Machine-learning estimates, not calculations

According to ML-estimated r²SCAN+rVV10, LaGaO₃(110) [Pnma] deposited on CoAl₂O₄(111) [Fd3̄m] has an ideal work of separation of 2.59 J m⁻².
At the ML-estimated r²SCAN+rVV10 level, P-4m2 Si3Ge(112) [diamond structure (110)] on Pnma Bi2S3(100) shows an ideal work of separation of 1.16 J m⁻².
According to ML-estimated r²SCAN+rVV10, NiSi(001) [Pnma] deposited on TbMg(110) [Pm3̄m] has an ideal work of separation of 2.92 J m⁻².
At the ML-estimated r²SCAN+rVV10 level, P3221 SiO2(10-11) on P43212 ZnP2(001) shows an ideal work of separation of 1.69 J m⁻².
According to ML-estimated r²SCAN+rVV10, I4/mmm NbPd3(001) on Pnma SrNbO3(010) has an ideal work of separation of 3.17 J m⁻².
According to ML-estimated r²SCAN+rVV10, Ta₃Al₂C(100) [P4₁32] deposited on Ba₂ZnBi₂(010) [Ibam] (remark: this method failed a lab check: work of separation) has an ideal work of separation of 1.66 J m⁻².
According to ML-estimated r²SCAN+rVV10, Nb₆C₅(110) [C2/m] deposited on Cu(111) [Fm3̄m] has an ideal work of separation of 2.99 J m⁻².
At the ML-estimated r²SCAN+rVV10 level, P63/mmc Hf(10-11) on P63/mmc Ru(0001) shows an ideal work of separation of 5.1 J m⁻².